Machine-learning estimates, not calculations

Task: estimate the ML-estimated r²SCAN+rVV10 result for a Mg(0001)/rhombohedral LaAlO3(01-12) stack (remark: this method failed a lab check: work of separation).
Answer: work of separation 1.21 J/m²

Q: What does ML-estimated r²SCAN+rVV10 give for a Pd3Te2(010)/SrNbO3(100) stack?
A: The work of separation is 1.9 J/m².

Task: estimate the ML-estimated r²SCAN+rVV10 result for an Y2C(10-14)/Zr5Te4(100) stack.
Answer: work of separation 0.96 J/m²

Task: estimate the ML-estimated r²SCAN+rVV10 result for a Mo3Te4(10-11)/HgIn(01-12) stack.
Answer: work of separation 0.88 J/m²

Q: What does ML-estimated r²SCAN+rVV10 give for a Mg(0001)/MgCu2(110) stack?
A: The work of separation is 2.12 J/m².

Task: estimate the ML-estimated r²SCAN+rVV10 result for Fm-3m Pt(100) on I41/amd YSi2(001).
Answer: work of separation 5.9 J/m²

Q: What does ML-estimated r²SCAN+rVV10 give for a ThNiSn(110)/RbF(100) stack?
A: The work of separation is 0.78 J/m².

Task: estimate the ML-estimated r²SCAN+rVV10 result for a PdSb2(100)/SnO2(110) stack (remark: this method failed a lab check: work of separation).
Answer: work of separation 1.14 J/m²

Task: estimate the ML-estimated r²SCAN+rVV10 result for Pm-3m ZrIr3(111) on P213 PtAl(110).
Answer: work of separation 3.82 J/m²

Q: What does ML-estimated r²SCAN+rVV10 give for the Be(0001)/MgTiO3(10−14) (ilmenite type) interface (remark: this method failed a lab check: a work of adhesion's change between two substrates)?
A: The work of separation is 1.07 J/m².

Task: estimate the ML-estimated r²SCAN+rVV10 result for a V3S(110)/PbI2(0001) [4H polytype] stack (remark: this method failed a lab check: work of separation).
Answer: work of separation 0.72 J/m²

Task: estimate the ML-estimated r²SCAN+rVV10 result for a TiGa3(001)/CuSe2(010) stack.
Answer: work of separation 2.3 J/m²

Q: What does ML-estimated r²SCAN+rVV10 give for P-1 Bi4O7(010) on P-3m1 AgScSe2(10-10)?
A: The work of separation is 0.35 J/m².

Q: What does ML-estimated r²SCAN+rVV10 give for a TaAs2(20-1)/TaNi2(001) stack?
A: The work of separation is 3.17 J/m².

Q: What does ML-estimated r²SCAN+rVV10 give for a TiC(100)/NbIr3(100) stack?
A: The work of separation is 4.09 J/m².

Task: estimate the ML-estimated r²SCAN+rVV10 result for the Pd(111)/NiSi(111) (MnP type) interface (remark: this method has passed no lab check, and failed one on pairs that react).
Answer: work of separation 4.04 J/m²

Q: What does ML-estimated r²SCAN+rVV10 give for P4/mmm CoPt(001) on Pm-3m VIr3(100)?
A: The work of separation is 6.94 J/m².

Q: What does ML-estimated r²SCAN+rVV10 give for a Fe2B(101)/Ta2Ni(101) stack?
A: The work of separation is 5.06 J/m².

Q: What does ML-estimated r²SCAN+rVV10 give for a BaPd(010)/CuAlS2(101) stack (remark: this method failed a lab check: work of separation)?
A: The work of separation is 1.25 J/m².

Q: What does ML-estimated r²SCAN+rVV10 give for a LaCuO2(01-12)/BaMg2Bi2(10-11) stack?
A: The work of separation is 0.78 J/m².

Q: What does ML-estimated r²SCAN+rVV10 give for the Sr(001)/N-terminated Ti3AlN(111) (antiperovskite type) interface (remark: this method has passed no lab check, and failed one on pairs that react)?
A: The work of separation is 1.75 J/m².

Q: What does ML-estimated r²SCAN+rVV10 give for a PbZrO3(011)/Sr3P4(010) stack?
A: The work of separation is 0.91 J/m².

Q: What does ML-estimated r²SCAN+rVV10 give for a PtSe2(0001)/Cu3Sn(100) stack?
A: The work of separation is 0.73 J/m².

Task: estimate the ML-estimated r²SCAN+rVV10 result for Fddd TiGe2(010) on I4/mmm Cs2HgO2(101) (remark: this method failed a lab check: work of separation).
Answer: work of separation 0.36 J/m²

Task: estimate the ML-estimated r²SCAN+rVV10 result for the Sr(111)/Si3N4(10−10) (β-silicon nitride structure) interface (remark: this method failed its lab check).
Answer: work of separation 1.42 J/m²

Task: estimate the ML-estimated r²SCAN+rVV10 result for a ScRh3(111)/cubic ZrO2(111) stack (remark: this method failed a lab check: work of separation).
Answer: work of separation 1.61 J/m²

Q: What does ML-estimated r²SCAN+rVV10 give for a Mg3NF3(100)/PtAs2(100) stack?
A: The work of separation is 0.9 J/m².

Task: estimate the ML-estimated r²SCAN+rVV10 result for a BaAl2O4(0001)/Cu2O(111) stack.
Answer: work of separation 1.67 J/m²

Task: estimate the ML-estimated r²SCAN+rVV10 result for a TaN(10-11) (P-62m)/Fe2B(101) stack.
Answer: work of separation 3.23 J/m²

Q: What does ML-estimated r²SCAN+rVV10 give for P63/mmc Nb2AlC(10-10) on R-3m RbSmO2(0001) (remark: this method failed a lab check: work of separation)?
A: The work of separation is 0.48 J/m².

Q: What does ML-estimated r²SCAN+rVV10 give for a WC(10-11)/Zr(0001) stack?
A: The work of separation is 4.68 J/m².

Task: estimate the ML-estimated r²SCAN+rVV10 result for a Sc3InN(100)/TiN(100) stack.
Answer: work of separation 1.55 J/m²